These calculated values have been blurred a little, so none is exact

3C-SiC (F-43m), Al occupying one Si site paired with B at a site normally held by Si at nearest-neighbour distance by approximate HSE06 -> binding energy (positive if they attract) (Al_Si(-1) + B_Si(-1) → Al_Si–B_Si(-2)) -0.22 eV
ferroelectric orthorhombic HfO2, Zr on the Hf sublattice adjacent to a single Ti atom replacing Hf by approximate HSE06 -> binding energy associated with Ti_Hf(-1) + Zr_Hf(0) → Ti_Hf–Zr_Hf(-1) 0.04 eV
wurtzite GaN (P63mc), substitutional Zn on the Ga site adjacent to B on the Ga sublattice by approximate HSE06 -> binding energy (attraction positive) for B_Ga(0) + Zn_Ga(0) → B_Ga–Zn_Ga(0) 0.34 eV
silicon, nearest-neighbor pair of a C_i interstitial and Te in place of one Si atom by approximate HSE06 -> fixed-charge binding energy (q = +2) 0.7 eV
β-Ga2O3, interstitial Li adjacent to the C-on-O substitution by approximate HSE06 -> binding energy for C_O(0) + Li_i(+1) → C_O–Li_i(+1) 0.86 eV
HfZrO4 (Pc), first-neighbour pair formed by a single C atom replacing O and La substituting for Hf, an ordered alloy by approximate HSE06 -> binding energy for C_O(0) + La_Hf(-1) → C_O–La_Hf(-1) 0.84 eV